Calculated results with some random noise added

approximate HSE06 gives Ge on In's site next to Zr on In's site in bixbyite In2O3 [Ia-3] a pair binding energy for EF = Ev + Eg/2 (> 0 is attractive) of -0.48 eV.
approximate HSE06 predicts that substitutional Ta on the Zr site next to substitutional Sc on the Zr site in m-ZrO2 (remark: the host may rearrange around Sc_Zr(+1)) has a pair binding energy for Fermi level at the host's own trapped hole's level (> 0 is attractive) of -0.19 eV.